# ML estimates for possibly hypothetical materials (not calculations)

* CsRbLiGa3F12 in R-3m: ML-r²SCAN ε_elec from r2SCAN 2.09
* hexagonal Ti2InN (0001)/cubic K2Pt (111): ML-r2SCAN+rVV10 with HSE06 band edges (remark: this method failed a lab check) electron injection barrier 0.21 eV
* Ca2YMoO6 in P21/c: ML-HSE electronic contribution to the dielectric constant 4.42
* Sc2Mg2Ni intermetallic in I4/mmm: ML-r²SCAN plasma frequency ωp 4.42 eV
* francium sodium neptunium chloride (Fr2NaNpCl6) in Fm-3m: ML-r2SCAN+U predicted band gap 2.76 eV
* Pd6Zn5 intermetallic in Immm: ML-r²SCAN predicted band gap 0.00 eV
* Y4V5Fe2Si3Ru6 in I4/mmm: ML-r²SCAN incompressibility 150 GPa
* rubidium barium plutonium oxide (Rb2BaPu2O7) in I4/mmm: ML-r²SCAN me* 7.8 mₑ
* YPb2/Si (111) Schottky contact: ML-r²SCAN areal energy density of the interface 0.33 J m⁻²
* K (110) coating on Nb2O5 (110) (B-type pentoxide type): ML-r2SCAN+rVV10 (remark: this method failed a lab check) work of separation (WoS) 1.17 J m⁻²
* rubidium gadolinium calcium telluride (RbGdCaTe3) in Cmcm: ML-r2SCAN+U modulus of rigidity 13.7 GPa
* amorphous Hf55Al29P16 oxide: ML-r2SCAN+rVV10 (remark: a learned potential made the glass) formation energy -3.38 eV per atom
* Na2MnSiO4 (sodium manganese silicate) in Pc: ML-r2SCAN+U and HSE06 static dielectric constant κ 5.75
* (3 1 0) Nb2Ir6C4Cl7 surface in I4/m: ML-r2SCAN+rVV10 vacuum work function 5.43 eV
* FeSi2 (iron disilicide) in Cmcm: ML-r²SCAN room-temperature resistivity 34.0 μΩ-cm
* C10H10CoF6O5 in P-1: ML-r2SCAN+rVV10 incompressibility 18.1 GPa
* glassy Ti–As–Te (17 at.% Ti, 3 at.% As and 80 at.% Te): ML-r2SCAN+rVV10 (remark: a learned potential made the glass) elastic modulus (E) 22.6 GPa
* RbI (rubidium iodide) in Cmcm: ML-r2SCAN+rVV10 (remark: without LO-TO splitting) highest phonon wavenumber at q = 0 (without LO–TO splitting) 105 1/cm
* Lu3C in P-3m1: ML-r2SCAN, quasi-harmonic to first order direction-averaged linear expansion coefficient αL(300 K) computed with the r2SCAN functional 7.8 ×10⁻⁶ K⁻¹
* VCuSn2 in P4/nmm: ML-r²SCAN modulus of rigidity 42.2 GPa
* ScSbSe3 in P21/m, Al at the Sb position (Al_Sb): ML-r2SCAN+rVV10 with HSE06 band edges (remark: further charges may be stable) (+1/0) CTL above the VBM 0.01 eV
* MoAg2S4 bilayer: ML-r2SCAN+rVV10 (remark: this method failed a lab check) interlayer separation energy 0.247 J m⁻²
* Ga0.0625Al0.9375P/In0.375Ga0.625As0.9375P0.0625 on a (001) GaP substrate: ML-HSE06 with spin–orbit coupling (remark: this method failed a lab check) CBO (In0.375Ga0.625As0.9375P0.0625 relative to Al0.9375Ga0.0625P) 0.10 eV
* orthorhombic Si2N2O (110)/cubic Ag2O (100): ML-r2SCAN+rVV10 with HSE06 band edges VBO (Si2N2O relative to Ag2O) -0.89 eV